Values estimated by a neural network for materials that may not exist.

When amorphous In83Ga9Mg8 oxide is calculated with ML-r2SCAN meta-GGA (remark: a learned potential made the glass), the dielectric constant κ (static) is 15.
We ran ML-r2SCAN meta-GGA on a-Si19.9B9.9Na6.5Ti1.9O61.8 (remark: a learned potential made the glass) and found that its dielectric constant κ (static) is 4.9.
We ran ML-r2SCAN meta-GGA on amorphous germanium-arsenic-tellurium (17 at.% Ge, 59 at.% As and 24 at.% Te) (remark: a learned potential made the glass) and found that its dielectric constant κ (static) is 19.
We ran ML-r2SCAN meta-GGA on a-Nb21.1Ti4.1W2.6Si1.2O71.1 (remark: a learned potential made the glass) and found that its dielectric constant κ (static) is 21.
We ran ML-r2SCAN meta-GGA on amorphous gallium-germanium-arsenic-sulfur (5 at.% Ga, 45 at.% Ge, 24 at.% As and 26 at.% S) (remark: a learned potential made the glass) and found that its dielectric constant κ (static) is 20.
When amorphous Al55Zr25Mo20 oxide is calculated with ML-r2SCAN meta-GGA (remark: a learned potential made the glass), the dielectric constant κ (static) is 14.
We ran ML-r2SCAN meta-GGA on amorphous germanium-selenium-sulfur (36 at.% Ge, 51 at.% Se and 13 at.% S) (remark: a learned potential made the glass) and found that its dielectric constant κ (static) is 9.
We ran ML-r2SCAN meta-GGA on amorphous Sn44Si32In24 oxide (remark: a learned potential made the glass) and found that its dielectric constant κ (static) is 11.
We ran ML-r2SCAN meta-GGA on amorphous Si66Al17Y17 oxynitride with 42% N (remark: a learned potential made the glass) and found that its dielectric constant κ (static) is 9.
When a-Ta18.2Zr8.2Ge3.9O69.7 is calculated with ML-r2SCAN meta-GGA (remark: a learned potential made the glass), the dielectric constant κ (static) is 18.
We ran ML-r2SCAN meta-GGA on amorphous Al78N22 at 2.651 g/cm³ (remark: a learned potential made the glass) and found that its dielectric constant κ (static) is 15.
When amorphous Al72Si21Bi7 oxide is calculated with ML-r2SCAN meta-GGA (remark: a learned potential made the glass), the dielectric constant κ (static) is 8.
When amorphous W88Ni12 oxide is calculated with ML-r2SCAN meta-GGA (remark: a learned potential made the glass), the dielectric constant κ (static) is 11.
When amorphous tin-germanium-arsenic (27 at.% Sn, 14 at.% Ge and 59 at.% As) is calculated with ML-r2SCAN meta-GGA (remark: a learned potential made the glass), the dielectric constant κ (static) is 25.
When a-Si37.3Lu2.4O24.7N35.6 is calculated with ML-r2SCAN meta-GGA (remark: a learned potential made the glass), the dielectric constant κ (static) is 7.4.
When amorphous barium-selenium (29 at.% Ba and 71 at.% Se) is calculated with ML-r2SCAN meta-GGA (remark: a learned potential made the glass), the dielectric constant κ (static) is 15.
We ran ML-r2SCAN meta-GGA on amorphous Ga50In27Hf15Sn8 oxide (remark: a learned potential made the glass) and found that its dielectric constant κ (static) is 14.
When amorphous Si45P43Y12 oxide is calculated with ML-r2SCAN meta-GGA (remark: a learned potential made the glass), the dielectric constant κ (static) is 5.2.
When amorphous H87B13 oxide is calculated with ML-r2SCAN meta-GGA (remark: a learned potential made the glass), the dielectric constant κ (static) is 5.3.
We ran ML-r2SCAN meta-GGA on a-Ga27.6Al12.4O60 (remark: a learned potential made the glass) and found that its dielectric constant κ (static) is 10.
We ran ML-r2SCAN meta-GGA on amorphous germanium-arsenic-antimony-tellurium (50 at.% Ge, 19 at.% As, 10 at.% Sb and 21 at.% Te) (remark: a learned potential made the glass) and found that its dielectric constant κ (static) is 28.
We ran ML-r2SCAN meta-GGA on amorphous La53Hf36Sb6Pb5 oxide (remark: a learned potential made the glass) and found that its dielectric constant κ (static) is 23.
We ran ML-r2SCAN meta-GGA on amorphous sodium-arsenic-selenium-sulfur (25 at.% Na, 41 at.% As, 19 at.% Se and 15 at.% S) (remark: a learned potential made the glass) and found that its dielectric constant κ (static) is 12.
We ran ML-r2SCAN meta-GGA on amorphous Mg55W30Se15 oxide (remark: a learned potential made the glass) and found that its dielectric constant κ (static) is 10.
We ran ML-r2SCAN meta-GGA on amorphous Sb97W3 oxynitride with 35% N (remark: a learned potential made the glass) and found that its dielectric constant κ (static) is 25.
We ran ML-r2SCAN meta-GGA on amorphous Al41Si26La19Ca14 oxynitride with 22% N (remark: a learned potential made the glass) and found that its dielectric constant κ (static) is 12.
We ran ML-r2SCAN meta-GGA on a-Ti25.7Si5.3Hf2.3O66.7 (remark: a learned potential made the glass) and found that its dielectric constant κ (static) is 22.
When amorphous Al76B24 oxynitride with 10% N is calculated with ML-r2SCAN meta-GGA (remark: a learned potential made the glass), the dielectric constant κ (static) is 8.
When amorphous Si78Fe22 oxide is calculated with ML-r2SCAN meta-GGA (remark: a learned potential made the glass), the dielectric constant κ (static) is 4.7.
When a-Si17.3Hf13.7Zr2.3O66.7 is calculated with ML-r2SCAN meta-GGA (remark: a learned potential made the glass), the dielectric constant κ (static) is 9.
We ran ML-r2SCAN meta-GGA on a-Al18Ca17.6Si9.5O37.9N17 (remark: a learned potential made the glass) and found that its dielectric constant κ (static) is 11.
We ran ML-r2SCAN meta-GGA on amorphous germanium-arsenic-tellurium-selenium (14 at.% Ge, 15 at.% As, 54 at.% Te and 17 at.% Se) (remark: a learned potential made the glass) and found that its dielectric constant κ (static) is 20.